A fitted model's guesses for real and hypothetical materials (not first-principles results):

1L SnSe supported on TaSe2 | ML-r2SCAN+rVV10 | work of adhesion W_adh for rigid separation: 0.42 J m⁻²
1L MoTe2 supported on Au (100) | ML-r2SCAN+rVV10 | work of adhesion W_adh for rigid separation: 0.86 J m⁻²
1L ZrS2 supported on V (100) | ML-r2SCAN+rVV10 | work of adhesion W_adh for rigid separation: 4.18 J m⁻²
1L PdS2 supported on TaN (100) | ML-r2SCAN+rVV10 | work of adhesion W_adh for rigid separation: 3.94 J m⁻²
1L InSe supported on VSe2 | ML-r2SCAN+rVV10 | work of adhesion W_adh for rigid separation: 0.25 J m⁻²
1L MoTe2 supported on Mo (111) | ML-r2SCAN+rVV10 | work of adhesion W_adh for rigid separation: 1.66 J m⁻²
1L MoSSe (S side down) supported on PtTe | ML-r2SCAN+rVV10 | work of adhesion W_adh for rigid separation: 0.34 J m⁻²
1L MoSe2 supported on Sc (10-10) | ML-r2SCAN+rVV10 | work of adhesion W_adh for rigid separation: 2.92 J m⁻²
1L α-In2Se3 (tetrahedral In down) supported on Ru (11-20) | ML-r2SCAN+rVV10 | work of adhesion W_adh for rigid separation: 4.91 J m⁻²
1L Sb2Te3 supported on TaSe2 | ML-r2SCAN+rVV10 | work of adhesion W_adh for rigid separation: 0.30 J m⁻²
1L MoSSe (S side down) supported on Sn (101) | ML-r2SCAN+rVV10 | work of adhesion W_adh for rigid separation: 0.41 J m⁻²
1L Bi2Se3 supported on ZrC (100) | ML-r2SCAN+rVV10 | work of adhesion W_adh for rigid separation: 0.57 J m⁻²
1L MoSSe (S side down) supported on Ru (10-10) | ML-r2SCAN+rVV10 | work of adhesion W_adh for rigid separation: 1.81 J m⁻²
1L GeS supported on Pt (111) | ML-r2SCAN+rVV10 | work of adhesion W_adh for rigid separation: 2.30 J m⁻²
monolayer TiS3 on Al(110) | ML-r2SCAN+rVV10 | work of adhesion W_adh for rigid separation: 2.09 J m⁻²
monolayer WS2 on RuAl(110) | ML-r2SCAN+rVV10 | work of adhesion W_adh for rigid separation: 1.36 J m⁻²